## Sr$_{3}$BiN(100)/ZrN(100)
ML-r2SCAN+rVV10 results
remark: this method failed a lab check
work of separation: 1.33 J/m²

## Zr$_{3}$Te(110)/In$_{2}$Si$_{2}$O$_{7}$(010)
ML-r2SCAN+rVV10 results
remark: this method failed a lab check
work of separation: 3.77 J/m²

## Pm-3m VRh3(110) on Fm-3m Ir(110), fit 2
ML-r2SCAN+rVV10 results
remark: this method failed a lab check
work of separation: 6.38 J/m²

## P63/mmc WSe2(0001) on P63mc GaN(11-20)
ML-r2SCAN+rVV10 results
remark: this method failed a lab check
work of separation: 0.40 J/m²

## RbTmS$_{2}$(10-14)/Co$_{3}$O$_{4}$(110)
ML-r2SCAN+rVV10 results
remark: this method failed a lab check
work of separation: 1.19 J/m²

## YB$_{2}$(10-11)/TeO$_{2}$(100)
ML-r2SCAN+rVV10 results
remark: this method failed a lab check
work of separation: 3.44 J/m²

## Fm-3m Au(100) on R-3m NaErS2(10-14)
ML-r2SCAN+rVV10 results
remark: this method failed a lab check
work of separation: 0.99 J/m²

## Hf$_{3}$Ge$_{2}$(100)/Ta(100)
ML-r2SCAN+rVV10 results
remark: this method failed a lab check
work of separation: 4.12 J/m²

## 4H SiC(11-20) on Ia-3 Lu2O3(100)
ML-r2SCAN+rVV10 results
remark: this method failed a lab check
work of separation: 1.66 J/m²

## KNdTe$_{2}$(10-14)/KPrO$_{2}$(10-14), lattice match 2
ML-r2SCAN+rVV10 results
remark: this method failed a lab check
work of separation: 0.66 J/m²

## TiSi(110)/SrO(100)
ML-r2SCAN+rVV10 results
remark: this method failed a lab check
work of separation: 1.15 J/m²

## P63/mmc Ti2AlN(0001) on P-4m2 InGaAs2(100) [zincblende (110)]
ML-r2SCAN+rVV10 results
remark: this method failed a lab check
work of separation: 3.06 J/m²

## Fm-3m LaTe(100) on C2/c Pd5B2(11-1)
ML-r2SCAN+rVV10 results
remark: this method failed a lab check
work of separation: 2.17 J/m²

## Fddd TiSi2(010) on P-3m1 CaMg2N2(0001)
ML-r2SCAN+rVV10 results
remark: this method failed a lab check
work of separation: 1.28 J/m²

## Mo$_{3}$Te$_{4}$(10-11)/La$_{2}$Sn$_{2}$O$_{7}$(100)
ML-r2SCAN+rVV10 results
remark: this method failed a lab check
work of separation: 0.90 J/m²

## tetragonal BaTiO$_{3}$(210)/MgF$_{2}$(101)
ML-r2SCAN+rVV10 results
remark: this method failed a lab check
work of separation: 1.19 J/m²

## Ag(100)/MoB$_{2}$(10-14)
ML-r2SCAN+rVV10 results
remark: this method failed a lab check
work of separation: 2.30 J/m²

## HfB$_{2}$(0001)/SnF$_{4}$(001)
ML-r2SCAN+rVV10 results
remark: this method failed a lab check
work of separation: 3.35 J/m²

## ScAlO$_{3}$(100)/C-type Pr$_{2}$O$_{3}$(110)
ML-r2SCAN+rVV10 results
remark: this method failed a lab check
work of separation: 1.56 J/m²

## MoP$_{2}$(111)/CoO(100)
ML-r2SCAN+rVV10 results
remark: this method failed a lab check
work of separation: 1.43 J/m²

## TaAs$_{2}$(10-1)/rhombohedral Al$_{2}$O$_{3}$(0001), lattice match 2
ML-r2SCAN+rVV10 results
remark: this method failed a lab check
work of separation: 0.60 J/m²

## YPd$_{3}$(111)/BaAg$_{5}$(0001), lattice match 2
ML-r2SCAN+rVV10 results
remark: this method failed a lab check
work of separation: 2.46 J/m²

## YSb(100)/Sr$_{2}$In$_{2}$O$_{5}$(100)
ML-r2SCAN+rVV10 results
remark: this method failed a lab check
work of separation: 1.97 J/m²

## Fe$_{3}$O$_{4}$(111)/GaAs(110)
ML-r2SCAN+rVV10 results
remark: this method failed a lab check
work of separation: 1.19 J/m²